{"compound": "Sn2CeCuS4", "space_group": "P2/m", "method": "ML-r²SCAN", "predicted VBM–CBM gap [eV]": 0.11}
{"compound": "SrTiO3/La0.5Bi0.5Al0.25Sc0.75O3 heterostructure, pseudomorphic on NdGaO3(001)", "method": "an ML model of a dielectric-dependent hybrid+SOC", "remark": "this method failed a lab check", "E_c(second layer) - E_c(first layer) [eV]": 0.84}
{"compound": "CuBiSe2", "space_group": "P3m1", "system": "copper interstitial", "method": "ML-DD-RSH-CAM", "remark": "further charges may be stable", "(0/+1) level relative to the valence band maximum [eV]": 0.98}
{"compound": "Ga2MnMg6", "space_group": "Imm2", "system": "(013)-oriented surface", "method": "ML-r²SCAN", "workfunction [eV]": 3.74}
{"compound": "ZrGd2O5", "space_group": "Cmcm", "system": "calculated at 300 K", "method": "ML-r²SCAN", "isotope-pure lattice thermal conductivity (LTC) [W/(m·K)]": 9.0}
{"compound": "Ir3Ni3Nb2", "space_group": "Pmmm", "method": "ML-r²SCAN", "predicted VBM–CBM gap [eV]": 0.00}
{"compound": "TiZn2O4", "space_group": "I-42d", "method": "ML-r2SCAN+U and HSE06", "static k value": 9.1}
{"compound": "Cu2ZnSiTe4(001) on a Bi4Ge3O12(100) substrate", "method": "ML-r2SCAN+rVV10 with HSE06 band edges", "E_v(film) - E_v(substrate) [eV]": 2.96}
{"compound": "γ-VLi3O4", "method": "ML-r²SCAN", "K_0 [GPa]": 66}
{"compound": "YScO3/BaTi0.75Ge0.25O3 heterostructure, pseudomorphic on CaTiO3(001)", "method": "an ML model of a dielectric-dependent hybrid+SOC", "remark": "this method failed a lab check", "E_v(first layer) - E_v(second layer) [eV]": -0.12}
{"compound": "TiSe2(0001)/SrMg2Sb2(0001) interface", "method": "ML-r2SCAN+rVV10", "remark": "this method failed a lab check", "separation work [J m⁻²]": 0.58}
{"compound": "PbSe(100) on an As2SO6(001) substrate", "method": "ML-r2SCAN+rVV10 with HSE06 band edges", "E_v(film) - E_v(substrate) [eV]": 3.43}
{"compound": "monolayer Bi2Se3 on Ag(110)", "method": "ML-r2SCAN+rVV10 with HSE06 band edges", "remark": "this method failed a lab check", "E_c − E_F at the interface [eV]": -0.89}
{"compound": "Sn-terminated Ti2SnC(0001) with a Pt(001) overlayer", "method": "ML-r2SCAN+rVV10", "remark": "this method failed a lab check", "ideal work of separation (W_sep) [J m⁻²]": 3.93}
{"compound": "ZnCs2Ge9Te10Se2", "space_group": "C2/c", "method": "ML-evGW0", "predicted VBM–CBM gap [eV]": 1.62}
{"compound": "Ru6Sr4O18F", "space_group": "I23", "method": "ML-r²SCAN", "bare plasma frequency ω_pl [eV]": 0.84}
{"compound": "Sc2Ge2O7", "space_group": "P21/c", "system": "(100)-oriented surface, from the bulk band edges", "method": "ML-r²SCAN", "IP [eV]": 8.34}
{"compound": "ZnCd3S4", "space_group": "P-43m", "system": "gold replacing zinc", "method": "ML-r2SCAN with HSE06 band edges", "remark": "further charges may be stable", "(−1/0) level relative to the valence band maximum [eV]": 1.21}
{"compound": "monolayer PtSe2 on Co(10-10)", "method": "ML-r2SCAN+rVV10 with HSE06 band edges", "remark": "this method failed a lab check", "E_c − E_F at the interface [eV]": 1.10}
{"compound": "AlGaZnO4", "space_group": "C2/m", "method": "ML-r²SCAN", "remark": "without LO-TO splitting", "ω_max(Γ) [cm^-1]": 742}
{"compound": "V2PdS4", "space_group": "Imm2", "method": "ML-r²SCAN", "shear elastic modulus [GPa]": 35.2}
{"compound": "Hg0.375Cd0.0625Mg0.5625S/AlAs0.375Sb0.625 heterostructure, pseudomorphic on InP(001)", "method": "ML-HSE06+SOC", "remark": "this method failed a lab check", "E_c(second layer) - E_c(first layer) [eV]": 0.88}
{"compound": "rhombohedral InSe(0001) on a CaCd2Sb2(0001) substrate", "method": "ML-r2SCAN+rVV10 with HSE06 band edges", "E_v(film) - E_v(substrate) [eV]": -1.65}
{"compound": "solid solution of chlorine in aluminum at a temperature of 700 K", "method": "ML-r²SCAN", "Gibbs energy of GB segregation [eV]": -1.40}
{"compound": "amorphous Bi81Sb19 oxide", "method": "ML-r2SCAN+rVV10", "remark": "a learned potential made the glass", "ΔE_f [eV/atom]": -1.35}
{"compound": "YVO4(100) with a RuAl(110) overlayer", "method": "ML-r2SCAN+rVV10 with HSE06 band edges", "E_c − E_F at the interface [eV]": 0.41}
{"compound": "KLi2VCl6", "space_group": "Pnn2", "method": "ML-r2SCAN+U+rVV10", "effective mass of a hole (m*_h) [mₑ]": 10.0}
{"compound": "LiTaO3(11−20) with a CoAl(110) overlayer", "method": "ML-r2SCAN+rVV10 with HSE06 band edges", "E_c − E_F at the interface [eV]": 1.31}
{"compound": "amorphous Si96Ti4 oxynitride with 28% N", "method": "ML-r²SCAN", "remark": "a learned potential made the glass", "formation energy E_f [eV/atom]": -2.30}
{"compound": "Pd16S7(110) on an orthorhombic BiVO4(010) substrate", "method": "ML-r2SCAN+rVV10 with HSE06 band edges", "remark": "this method failed a lab check", "E_c − E_F at the interface [eV]": 0.72}
{"compound": "Cu8MnS6", "space_group": "Pna21", "system": "(010) surface", "method": "ML-r²SCAN", "specific surface energy [J m⁻²]": 0.35}
{"compound": "FrReO4", "space_group": "I41/a", "method": "ML-r²SCAN", "high-frequency dielectric constant ε_∞ (r2SCAN)": 2.62}